Machine-learning estimates, not calculations

{"formula": "4H-SiC", "sg": "P6_3mc, #186", "case": "F dopant on a C site paired with an O dopant on a C site", "xc": "ML-estimated HSE", "remark": "shallow levels aren't counted", "transition level (+3/+5) above E_v [eV]": 0.17}